Properties predicted by machine learning for real and hypothetical materials (not calculations).

ML-r²SCAN run on NaZn4Sb3O12 (R3) finished: me* (∥ ab) = 0.283 m0
ML-r²SCAN with HSE06 band edges run on Ni5Ga3/SiGe(110) (remark: this method failed a lab check) finished: ΦBp = 0.38 eV